Machine-learning estimates, not calculations

At the ML-HSE06 hybrid DFT level, interstitial iron diffusion in rutile germanium(IV) oxide (2+ charge state) shows a migration barrier of 0.76 eV.
At the estimated r2SCAN meta-GGA level, interstitial copper diffusion in aluminium arsenide (AlAs) (neutral charge state) shows a migration barrier of 0.41 eV.
At the estimated r2SCAN meta-GGA level, diffusion of the Lu_Co-V_Co complex in fluorite-type cobalt disilicide shows a migration barrier of 2.63 eV.
According to ML-r2SCAN meta-GGA, interstitial arsenic diffusion in rutile tin(IV) oxide (1- charge state) has a migration barrier of 1.01 eV.
At the ML-estimated r2SCAN meta-GGA level, Ba migration by the vacancy mechanism in TaN (P-6m2) (WC-type, on Ta's site, paired with a vacancy of Ta) shows a migration barrier of 4.24 eV.
At the surrogate HSE06 hybrid DFT level, Mn migration by the interstitial mechanism in ZrO2 (P42/nmc) (tetragonal, charge +3) shows a migration barrier of 2.03 eV.
According to ML-predicted HSE06 hybrid DFT, interstitial titanium diffusion in cadmium(II) telluride (CdTe) (3+ charge state) has a migration barrier of 1.18 eV.
At the surrogate r2SCAN meta-GGA level, interstitial bromine diffusion in rhombohedral lithium metatantalate (1+ charge state) shows a migration barrier of 1 eV.
At the surrogate r2SCAN meta-GGA level, vanadium migration by the interstitial mechanism in CaF2 (Fm-3m) (fluorite-type, charge +2) shows a migration barrier of 2.4 eV.
At the ML-predicted r2SCAN meta-GGA level, interstitial molybdenum diffusion in β-gallium sesquioxide (3+ charge state) shows a migration barrier of 1.47 eV.
According to estimated r2SCAN meta-GGA, interstitial selenium diffusion in zinc-blende boron nitride (2+ charge state) has a migration barrier of 3.19 eV.
At the estimated HSE06 hybrid DFT level, interstitial fluorine diffusion in rutile titanium(IV) oxide (1+ charge state) shows a migration barrier of 2.01 eV.
According to surrogate HSE06 hybrid DFT, interstitial zirconium diffusion in elemental silicon (Si) (2+ charge state) has a migration barrier of 1.88 eV.
According to ML-predicted r2SCAN meta-GGA, interstitial tin diffusion in bixbyite scandium sesquioxide (neutral charge state) has a migration barrier of 1.29 eV.
According to surrogate HSE06 hybrid DFT, diffusion of the Si_As-V_As complex in gallium monoarsenide (GaAs) (2- charge state) has a migration barrier of 2.71 eV.
At the surrogate r2SCAN meta-GGA level, interstitial indium diffusion in tetragonal tin(II) oxide (3+ charge state) shows a migration barrier of 0.75 eV.
At the surrogate HSE06 hybrid DFT level, interstitial tungsten diffusion in diamond-cubic carbon (1+ charge state) shows a migration barrier of 3.28 eV.
According to ML-estimated r2SCAN meta-GGA, interstitial silicon diffusion in ordered zinc-blende InGaAs₂ (2- charge state) has a migration barrier of 0.75 eV.
According to estimated r2SCAN meta-GGA, interstitial phosphorus diffusion in bixbyite diindium trioxide (1+ charge state) has a migration barrier of 1.59 eV.
According to estimated r2SCAN meta-GGA, Br migration by the vacancy mechanism in HfO2 (Pca21) (polar orthorhombic, on O's site, paired with a vacancy of O, charge +3) has a migration barrier of 1.8 eV.
At the ML-predicted r2SCAN meta-GGA level, interstitial molybdenum diffusion in orthorhombic disilicon dinitride oxide (neutral charge state) shows a migration barrier of 0.72 eV.
According to ML-r2SCAN meta-GGA, Ru migration by the interstitial mechanism in YOF (R-3m) (rhombohedral, charge +3) has a migration barrier of 2.28 eV.
According to ML-predicted HSE06 hybrid DFT, interstitial boron diffusion in gallium(III) antimonide (GaSb) (1- charge state) has a migration barrier of 0.8 eV.
At the ML-estimated r2SCAN meta-GGA level, Al migration by the interstitial mechanism in SrTiO3 (I4/mcm) (tetragonal, charge +3) shows a migration barrier of 0.81 eV.